Surrogate-model predictions

ML-predicted r²SCAN+rVV10 gives Os(0001) bonded to Ti-terminated Ti5Si3(10−11) (Mn5Si3 type) (remark: this method has passed no lab check, and failed one on pairs that react) a work of separation of 4.67 J m-2.
ML-predicted r²SCAN+rVV10 gives a film of VH2(111) (Fm-3m) on InF3(01-12) (R-3c) (remark: this method failed a lab check: work of separation) a work of separation of 1.44 J m-2.
ML-predicted r²SCAN+rVV10 gives a film of Ni2In3(01-11) (P-3m1) on Nb3B2(100) (P4/mbm) a work of separation of 3.59 J m-2.
ML-predicted r²SCAN+rVV10 gives C2/m CuAl(11-2) on P6/mmm YCu5(11-21) a work of separation of 2.96 J m-2.
ML-predicted r²SCAN+rVV10 gives P42/mnm MoO2(001) on I4/mcm Zr2Si(001) a work of separation of 4.46 J m-2.
ML-predicted r²SCAN+rVV10 gives Cmcm BaPd(010) on F-43m AgI(100) (remark: this method failed a lab check: work of separation) a work of separation of 1.29 J m-2.
ML-predicted r²SCAN+rVV10 predicts that a film of Sr2TiO4(001) (I4/mmm) on CdCN2(01-12) (R-3m) has a work of separation of 0.57 J m-2.
ML-predicted r²SCAN+rVV10 predicts that a film of TaB2(10-11) (P6/mmm) on NaBr(110) (Fm-3m) (remark: this method failed a lab check: work of separation) has a work of separation of 0.56 J m-2.
ML-predicted r²SCAN+rVV10 predicts that a film of ZrRu(110) (Pm-3m) on YB2(11-20) (P6/mmm) has a work of separation of 3.11 J m-2.
ML-predicted r²SCAN+rVV10 predicts that a film of CuS2(100) (Pa-3) on V2AlC(0001) (P63/mmc) has a work of separation of 4.94 J m-2.
ML-predicted r²SCAN+rVV10 gives a film of Na2Se(111) (Fm-3m) on CaCd2Sb2(01-11) (P-3m1) a work of separation of 0.21 J m-2.
ML-predicted r²SCAN+rVV10 predicts that a film of YbSi2(10-11) (P6/mmm) on CdSiAs2(110) (I-42d) (remark: this method failed a lab check: work of separation) has a work of separation of 1.19 J m-2.
ML-predicted r²SCAN+rVV10 predicts that a film of SiC(110) (F-43m) on RbCl(110) (Fm-3m) has a work of separation of 0.5 J m-2.
ML-predicted r²SCAN+rVV10 gives a film of V2AlC(0001) (P63/mmc) on NiO(100) (Fm-3m) (remark: this method failed a lab check: work of separation) a work of separation of 1.64 J m-2.
ML-predicted r²SCAN+rVV10 predicts that a film of VB(010) (Cmcm) on TmAu(110) (Pm-3m) has a work of separation of 3.38 J m-2.
ML-predicted r²SCAN+rVV10 gives P42/mnm SnO2(100) on I4/mmm CaO2(001) a work of separation of 0.77 J m-2.